Compound & Symmetry & Method & Polaron effective mass m*_p (electron) [mₑ] \\
\hline
YCSe4 & P-1 & ML-r2SCAN+rVV10 and r2SCAN & 1.17 \\